Machine-learning estimates, not calculations

crystal  method  remark  separation work [J/m2]
hexagonal PtSn(10-10)/hexagonal BaAg5(11-21) interface  estimated r²SCAN+rVV10  -  1.6
orthorhombic V2C(110)/bcc Li(100) interface  estimated r²SCAN+rVV10  -  2.1
tetragonal PdS(101)/cubic ScPtSb(110) interface  estimated r²SCAN+rVV10  -  2.3
η′-Cu6Sn5(100)/tetragonal AlInAs2(100) [zincblende (110)] interface  estimated r²SCAN+rVV10  this method failed a lab check: work of separation  1.2
orthorhombic FeB(110)/monoclinic HgCdO2(010) interface  estimated r²SCAN+rVV10  this method failed a lab check: work of separation  2.2
orthorhombic ZrPtGe(001)/cubic CdSe(110) interface  estimated r²SCAN+rVV10  this method failed a lab check: work of separation  1.3
orthorhombic Nb3B4(101)/hexagonal CuS(0001) interface  estimated r²SCAN+rVV10  -  3.5
Fd-3m ZnAl2S4(100) on Pnma Sr3SiO(010)  estimated r²SCAN+rVV10  -  2.2
cubic LaAlO3(110)/C-type Ho2O3(110) interface  estimated r²SCAN+rVV10  -  1.9
Fm-3m NiSi2(111) on P63/mmc Ti(10-10)  estimated r²SCAN+rVV10  -  4.1
ZrSi2-type HfGe2(010)/hexagonal Ho(10-10) interface  estimated r²SCAN+rVV10  -  3.3
F-43m SiGe(110) on Cmce BaB2Se6(001)  estimated r²SCAN+rVV10  -  0.7
monoclinic Ir4Si5(100)/orthorhombic Y4C5(100) interface  estimated r²SCAN+rVV10  -  2.5
antifluorite Rh2P(111)/tetragonal Mn2Au(001) interface  estimated r²SCAN+rVV10  -  3.2
cubic LaNi2(110)/trigonal MgI2(0001) interface  estimated r²SCAN+rVV10  this method failed a lab check: work of separation  0.4
bcc Mo(110)/orthorhombic Mo2C(010) interface  estimated r²SCAN+rVV10  -  5